A fitted model's guesses (not calculations).

According to ML-r²SCAN, Fe2PdPt (P6/mmm) has a plasma frequency ω_p of 6.0 eV.

According to ML-r²SCAN, ScZnIn₄ (Cmcm, orthorhombic) has a plasma frequency ω_p of 4.7 eV.

At the ML-r²SCAN level, Ba₂CuP₂ (C2/m, monoclinic) shows a plasma frequency ω_p of 0.3 eV.

According to ML-r²SCAN, La₄AuGaO (Cmcm, orthorhombic) has a plasma frequency ω_p of 1.4 eV.